# Predictions of a model fitted to DFT for materials that may not exist

crystal  functional  remark  n-SBH [eV]
Pt2Ge on Si(111), with segregated Se  ML-r2SCAN with HSE06 band edges  this method failed a lab check  0.46
AlGaN2(0001) contacted by MgAg  ML-r2SCAN with HSE06 band edges  this method failed a lab check  1.82
Si(001) contacted by VB, with segregated Sb  ML-r2SCAN with HSE06 band edges  this method failed a lab check  0.41
β-Ga2O3(001) contacted by Ta5Si3  ML-r2SCAN with HSE06 band edges  this method failed a lab check  0.28
Hf3Rh5 on SiGe(110)  ML-r2SCAN with HSE06 band edges  this method failed a lab check  0.70
TiIr on 4H-SiC(000-1)  ML-r2SCAN with HSE06 band edges  this method failed a lab check  1.17
ZnO(000-1) contacted by NbGa3  ML-r2SCAN with HSE06 band edges  this method failed a lab check  -0.33
N-terminated diamond(111) contacted by MgB2  ML-r2SCAN with HSE06 band edges  this method failed a lab check  1.64